Approximate values from a learned model for materials that may not exist (not first-principles results).

1. VNbNi4 (Pmmm): ML-r²SCAN Debye temperature θD 453 K
2. Hf3Al4Zn3NiRh (F-43m): ML-r²SCAN Debye temperature θD 375 K
3. scandium zirconium antimonide (ScZrSb2) (R-3m): ML-r²SCAN Debye temperature θD 301 K
4. La8AlIn3Cu16Si9B3 (P3m1): ML-r²SCAN Debye temperature θD 378 K
5. BaCa2(SbO4)2 (P-3): ML-r2SCAN+U Debye temperature θD 283 K
6. titanium gallium antimonide (Ti6GaSb) (Pm-3): ML-r²SCAN Debye temperature θD 418 K
7. intermetallic Mn8Zn (I4/mmm): ML-r²SCAN Debye temperature θD 382 K
8. titanium boride (Ti8B5) (Fmmm): ML-r²SCAN Debye temperature θD 717 K
9. radium chromium oxide (Ra3CrO6) (P1): ML-r²SCAN Debye temperature θD 202 K
10. intermetallic Tb5Ni2In4 (Pbam): ML-r²SCAN Debye temperature θD 241 K
11. dihafnium sulfide (Hf2S) (P6_3/mmc): ML-r²SCAN Debye temperature θD 334 K
12. Sr4ZrTiGe6 (P-1): ML-r²SCAN Debye temperature θD 303 K
13. Ca4YFe5 (P4/mmm): ML-r²SCAN Debye temperature θD 268 K
14. gold cobalt platinum arsenide (Au2CoPt3As4) (Pmm2): ML-r²SCAN Debye temperature θD 219 K
15. Ba2ZrTe4 (I41/a): ML-r2SCAN+rVV10 Debye temperature θD 142 K
16. ZnGaAsS (R3): ML-r²SCAN Debye temperature θD 352 K